Estimates for ideal, clean interfaces

Task: estimate the ML-r²SCAN+rVV10 result for a MgBe2N2 (0001) (P-3m1)/CdP2 (110) (Pna21) junction.
Answer: ideal work of separation 0.55 J/m^2

Q: What does ML-r²SCAN+rVV10 give for Pnma HfSi(001) on P3121 BaZnO2(10-10) (remark: this method failed a lab check: work of separation)?
A: The ideal work of separation is 2.66 J/m^2.

Q: What does ML-r²SCAN+rVV10 give for an In (001) (I4/mmm)/Y3Al5O12 (110) (Ia-3d) junction (remark: this method failed a lab check: work of separation)?
A: The ideal work of separation is 1.26 J/m^2.

Q: What does ML-r²SCAN+rVV10 give for Ag (001) on baddeleyite-structured ZrO2 (111) (remark: this method failed a lab check: a work of adhesion's change between two substrates)?
A: The ideal work of separation is 0.69 J/m^2.

Task: estimate the ML-r²SCAN+rVV10 result for a Ni (111) (Fm-3m)/Zr3Al3C5 (0001) (P63/mmc) junction.
Answer: ideal work of separation 3.71 J/m^2

Q: What does ML-r²SCAN+rVV10 give for a Pb (111) (Fm-3m)/CaPtF6 (01-12) (R-3) junction (remark: this method failed a lab check: work of separation)?
A: The ideal work of separation is 0.73 J/m^2.

Task: estimate the ML-r²SCAN+rVV10 result for Pm-3m HfRu(100) on I4/mmm Pt2Si(100).
Answer: ideal work of separation 4.45 J/m^2

Task: estimate the ML-r²SCAN+rVV10 result for a V5Si3 (100) (I4/mcm)/PtSn2 (110) (Fm-3m) junction.
Answer: ideal work of separation 2.92 J/m^2